Surrogate-model predictions:

* SrTlO3 [C2/m], O vacancy: ML-r²SCAN with HSE06 band edges (remark: further charges may be stable) transition level ε(+/0) measured from the VBM 1.16 eV